Mn2Fe3Pd3 (space group P-4m2, No. 115) | ML-r2SCAN | daylight through a 10 nm film 24.6 %
La3Ni2AgAu6 (space group Pmmn, No. 59) | ML-r2SCAN | daylight through a 10 nm film 28.7 %
Mg3AgPd4 (space group P4/mmm, No. 123) | ML-r2SCAN | daylight through a 10 nm film 34.8 %
NbVGa6 (space group Pmm2, No. 25) | ML-r2SCAN | daylight through a 10 nm film 14.6 %
Ca8Zn9Si4Ni3 (space group Pmmm, No. 47) | ML-r2SCAN | daylight through a 10 nm film 30.8 %
Hf4C2Ca (space group R-3m) | ML-r2SCAN | daylight through a 10 nm film 44.1 %
Zr5V4 (space group I4/mmm, No. 139) | ML-r2SCAN | daylight through a 10 nm film 21.2 %
TaMnAu2 (space group I4/mmm, No. 139) | ML-r2SCAN | daylight through a 10 nm film 24.0 %